Estimates for ideal, clean interfaces

We ran ML-predicted r²SCAN+rVV10 on the hexagonal Mg(0001)/cubic LaPt₂(100) interface and found that its W_sep is 2.26 J/m^2. We ran ML-predicted r²SCAN+rVV10 on Pm-3m TmAu(110) on F-43m InP(110) (remark: this method failed a lab check: work of separation) and found that its W_sep is 1.83 J/m^2. We ran ML-predicted r²SCAN+rVV10 on the C15 ScNi₂(110)/half-Heusler LiAlGe(110) interface (remark: this method failed a lab check: work of separation) and found that its W_sep is 3 J/m^2. We ran ML-predicted r²SCAN+rVV10 on I4/mcm V5Si3(110) on Im-3m Li(111) and found that its W_sep is 2.41 J/m^2. When the α-Ga(001)/cubic LaSn₃(111) interface is calculated with ML-predicted r²SCAN+rVV10, the W_sep is 1.28 J/m^2. When the α-V₂C(010)/η′-Cu₆Sn₅(110) interface is calculated with ML-predicted r²SCAN+rVV10, the W_sep is 3.2 J/m^2. We ran ML-predicted r²SCAN+rVV10 on Im-3m Nb(111) on Pbam Ru5Si3(100) and found that its W_sep is 5.45 J/m^2. When Pm-3m K3OI(100) on P-42m AgIn5Se8(001) is calculated with ML-predicted r²SCAN+rVV10, the W_sep is 0.82 J/m^2. When Pm-3m YAg(110) on P-421c Pd4S(100) is calculated with ML-predicted r²SCAN+rVV10, the W_sep is 3.76 J/m^2. When Cmcm BaPd(111) on Immm RbO(011) is calculated with ML-predicted r²SCAN+rVV10 (remark: this method failed a lab check: work of separation), the W_sep is 0.35 J/m^2. We ran ML-predicted r²SCAN+rVV10 on the cubic ZrMo₂(110)/monoclinic LaTaO₄(001) interface (remark: this method failed a lab check: work of separation) and found that its W_sep is 2.2 J/m^2. When Pm-3m TmAu(110) on Pna21 CdP2(100) is calculated with ML-predicted r²SCAN+rVV10 (remark: this method failed a lab check: work of separation), the W_sep is 1.65 J/m^2. When the rutile RuO₂(100)/cubic ZrIr₃(110) interface is calculated with ML-predicted r²SCAN+rVV10, the W_sep is 3.35 J/m^2. We ran ML-predicted r²SCAN+rVV10 on the cubic ScPt(110)/bcc W(110) interface and found that its W_sep is 4.54 J/m^2. We ran ML-predicted r²SCAN+rVV10 on Pnma PdGe(111) on R-3m Y2C(0001) and found that its W_sep is 2.97 J/m^2. When the cubic TmAu(111)/ε-GaSe(0001) interface is calculated with ML-predicted r²SCAN+rVV10 (remark: this method failed a lab check: work of separation), the W_sep is 1.09 J/m^2. We ran ML-predicted r²SCAN+rVV10 on Pm-3n V3Si(100) on P-6m2 GaSe(0001) (remark: this method failed a lab check: work of separation) and found that its W_sep is 1.37 J/m^2. When the orthorhombic Ca₂Si(100)/cubic GaSb(111)B interface is calculated with ML-predicted r²SCAN+rVV10, the W_sep is 1.51 J/m^2. We ran ML-predicted r²SCAN+rVV10 on the hexagonal TaSi₂(0001)/rhombohedral KErTe₂(10-11) interface (remark: this method failed a lab check: work of separation) and found that its W_sep is 0.85 J/m^2. We ran ML-predicted r²SCAN+rVV10 on the hexagonal Hf(0001)/cubic ScPd₃(110) interface and found that its W_sep is 4.74 J/m^2. When R-3c Zr3O(0001) on R-3 ZnSnF6(01-12) is calculated with ML-predicted r²SCAN+rVV10 (remark: this method failed a lab check: work of separation), the W_sep is 3.97 J/m^2. When the bcc Na(110)/tetragonal InGaP₂(100) [zincblende (110)] interface is calculated with ML-predicted r²SCAN+rVV10 (remark: this method failed a lab check: work of separation), the W_sep is 1.16 J/m^2. When the fcc Cu(111)/rhombohedral ZnTiO₃(0001) interface is calculated with ML-predicted r²SCAN+rVV10 (remark: this method failed a lab check: work of separation), the W_sep is 1.08 J/m^2. We ran ML-predicted r²SCAN+rVV10 on the hexagonal PdTe(10-10)/cubic RbGeI₃(110) interface (remark: this method failed a lab check: work of separation) and found that its W_sep is 0.25 J/m^2. We ran ML-predicted r²SCAN+rVV10 on the hexagonal BaNiO₃(10-10)/α-SnWO₄(010) interface and found that its W_sep is 1.49 J/m^2. When the fcc Ni(111)/rhombohedral AlF₃(10-11) interface is calculated with ML-predicted r²SCAN+rVV10 (remark: this method failed a lab check: work of separation), the W_sep is 0.69 J/m^2. When P42/mnm CoGa3(001) on Fm-3m Cu(100) is calculated with ML-predicted r²SCAN+rVV10, the W_sep is 2.71 J/m^2. We ran ML-predicted r²SCAN+rVV10 on P-3m1 HfTe2(0001) on Pbcn Mo2C(101) and found that its W_sep is 1.64 J/m^2. When the tetragonal Y₂BiO₂(001)/cubic KZnF₃(100) interface is calculated with ML-predicted r²SCAN+rVV10 (remark: this method failed a lab check: work of separation), the W_sep is 1.63 J/m^2. When the tetragonal Fe₂B(101)/hexagonal TaS₂(0001) interface is calculated with ML-predicted r²SCAN+rVV10, the W_sep is 1.38 J/m^2. When I4/mcm Nb5Si3(101) on R-3m B13C2(0001) is calculated with ML-predicted r²SCAN+rVV10, the W_sep is 4.21 J/m^2. We ran ML-predicted r²SCAN+rVV10 on the orthorhombic Ru₂Si(100)/rhombohedral Ti₅Al₂C₃(0001) interface and found that its W_sep is 5.15 J/m^2.